Approximate values from a learned model for known or invented materials.

With ML-r²SCAN with HSE06's shift, we obtain for amorphous Au51La49 oxide (remark: a learned potential made the glass; this method failed a lab check) a predicted Tauc gap of 3.37 eV.